These calculated values have been blurred a little, so none is exact

Task: estimate the approximate HSE06 result for Ge migration by the interstitial mechanism in Cu2O (Pn-3m) (cuprite, charge +2).
Answer: three-dimensional migration energy 0.63 eV

Q: What does approximate HSE06 give for the Vac$_{\mathrm{O}}$-Sn$_{\mathrm{Ga}}$ complex in monoclinic gallium oxide?
A: The E$_{bind}$ for (Sn$_{\mathrm{Ga}}$-Vac$_{\mathrm{O}}$)$^{•}$ from Sn$_{\mathrm{Ga}}^{•}$ + Vac$_{\mathrm{O}}^{×}$ (energy released on pairing) is 0.27 eV.